# Properties predicted by machine learning for known or invented materials

We ran ML-r²SCAN on monoclinic YCuP2S6 in #4 and found that its electron effective mass is 1.53 m_0.
When monoclinic CeNpPO in #4 is calculated with ML-r2SCAN+rVV10, the E_f is -2.31 eV atom⁻¹.
When the (11-20) surface of ThTaN3 in R3c is calculated with ML-r²SCAN, the ionization energy is 5.25 eV.
We ran ML-r²SCAN on a neutral Fe vacancy in Ti3Fe4Mg in Pmmm (Fe-rich) and found that its formation enthalpy is 1.01 eV.
We ran an ML model of a learned potential on silicon lanthanum tantalum titanium oxide glass (Si0.34La0.33Ta0.25Ti0.08O1.96) and found that its density ρ is 5.25 g/cc.
We ran ML-r²SCAN on tetragonal NaCuBN in #129 and found that its incompressibility is 74 GPa.
When Te-Nb-Al-O glass (cation ratio Te:Nb:Al = 78:17:5) is calculated with ML-r²SCAN (remark: a learned potential made the glass), the DC dielectric constant is 23.4.
When AlAs0.5625Sb0.4375/InP on InP(001) is calculated with ML-HSE06 with spin–orbit coupling (remark: this method failed a lab check), the electron barrier from the first layer into the second layer is -0.57 eV.